{"compound": "Ga29.6Al5Ta3.8O61.5 glass", "method": "ML-r²SCAN", "remark": "a learned potential made the glass", "static dielectric constant ε0": 11.5}